According to ML-r2SCAN meta-GGA, Li2PtB (space group F-43m) has a bulk resistivity at room temperature of 15 μΩ·cm.

According to ML-PBEsol + SOC, the Rh-Pt compound Rh<sub>5</sub>Pt<sub>7</sub> (space group P-1, no. 2) has a bulk resistivity at room temperature of 16 μΩ·cm.

At the ML-r2SCAN meta-GGA level, the Cu-Rh-Y compound Cu<sub>2</sub>Rh<sub>3</sub>Y<sub>5</sub> (space group Ibam, no. 72) shows a bulk resistivity at room temperature of 48 μΩ·cm.

According to ML-DFT (PBEsol), the Ca-Zn-Pb compound CaZnPb (space group P6<sub>3</sub>/mmc, no. 194) has a bulk resistivity at room temperature of 52 μΩ·cm.